Machine-learning estimates, not calculations

With surrogate r2SCAN+rVV10, we obtain for the TaO2(100) (P4_2/mnm)/La(111) (Fm-3m) interface a W_sep of 1.93 J m-2.
Calculations on the HgCdTe2(100) (P-4m2) [zincblende (110)]/CaSnO3(001) (Pnma) interface with surrogate r2SCAN+rVV10 yield a W_sep of 0.56 J m-2.
Calculations on Pm-3m HfRu(110) on P21/c Pd7Se2(001) with surrogate r2SCAN+rVV10 yield a W_sep of 3.77 J m-2.
Calculations on the Ti6Ge5(010) (Ibam)/C(100) (Fd-3m) interface with surrogate r2SCAN+rVV10 (remark: this method failed a lab check: work of separation) yield a W_sep of 3.65 J m-2.
With surrogate r2SCAN+rVV10, we obtain for Ag(111)/α-silicon nitride-type Si3N4(10−10) (remark: this method failed its lab check) a W_sep of 1.33 J m-2.
With surrogate r2SCAN+rVV10, we obtain for the ZrH2(112) (I4/mmm)/MgAg(100) (Pm-3m) interface a W_sep of 2.05 J m-2.
With surrogate r2SCAN+rVV10, we obtain for the Pt(110) (Fm-3m)/PtIn2(110) (Fm-3m) interface a W_sep of 3.26 J m-2.
Calculations on I41/amd ThSiO4(110) on I41/amd ScVO4(110) with surrogate r2SCAN+rVV10 yield a W_sep of 1.65 J m-2.
With surrogate r2SCAN+rVV10, we obtain for the WSi2(110) (I4/mmm)/ZnS(110) (F-43m) interface (remark: this method failed a lab check: work of separation) a W_sep of 1.21 J m-2.
With surrogate r2SCAN+rVV10, we obtain for P63mc AlN(11-20) on Pm-3m K3AuO(100) a W_sep of 0.82 J m-2.
With surrogate r2SCAN+rVV10, we obtain for the Ir(100) (Fm-3m)/Pt2Si(100) (I4/mmm) interface a W_sep of 4.31 J m-2.
Calculations on the FePd(001) (P4/mmm)/MgS(100) (Fm-3m) interface with surrogate r2SCAN+rVV10 (remark: this method failed a lab check: work of separation) yield a W_sep of 1.28 J m-2.
Calculations on the CaS(100) (Fm-3m)/Cu2HgGeS4(110) (I-42m) interface with surrogate r2SCAN+rVV10 yield a W_sep of 0.57 J m-2.
Calculations on the ScAl3(111) (Pm-3m)/PrPt2(111) (Fd-3m) interface with surrogate r2SCAN+rVV10 yield a W_sep of 3.47 J m-2.
Calculations on the ScPtSb(100) (F-43m)/AgLaOS(001) (P4/nmm) interface with surrogate r2SCAN+rVV10 yield a W_sep of 1.51 J m-2.
Calculations on the FePt(100) (P4/mmm)/PtSn2(111) (Fm-3m) interface with surrogate r2SCAN+rVV10 yield a W_sep of 2.37 J m-2.
With surrogate r2SCAN+rVV10, we obtain for P-3m1 SiTe2(0001) on Pnma Ca2Si(001) (remark: this method failed a lab check: work of separation) a W_sep of 1.2 J m-2.
Calculations on the TiN(100) (Fm-3m)/MgPd(111) (Pm-3m) interface with surrogate r2SCAN+rVV10 yield a W_sep of 1.75 J m-2.
With surrogate r2SCAN+rVV10, we obtain for the NaLuS2(0001) (R-3m)/KErS2(0001) (R-3m) interface a W_sep of 1.34 J m-2.
With surrogate r2SCAN+rVV10, we obtain for the Hf3AlN(001) (Cmcm)/NiSi2(111) (Fm-3m) interface a W_sep of 2.88 J m-2.
With surrogate r2SCAN+rVV10, we obtain for the PrHg(100) (Pm-3m)/K2Se3(010) (Cmc2_1) interface (remark: this method failed a lab check: work of separation) a W_sep of 2.75 J m-2.
With surrogate r2SCAN+rVV10, we obtain for the Mo3Ge(100) (Pm-3n)/NaScO2(10-14) (R-3m) interface (remark: this method failed a lab check: work of separation) a W_sep of 1.21 J m-2.
Calculations on the Ta(100) (Im-3m)/Hf2Ge(211) (I4/mcm) interface with surrogate r2SCAN+rVV10 yield a W_sep of 3.8 J m-2.
With surrogate r2SCAN+rVV10, we obtain for the W5Si3(100) (I4/mcm)/Mo3Ge(100) (Pm-3n) interface a W_sep of 4.06 J m-2.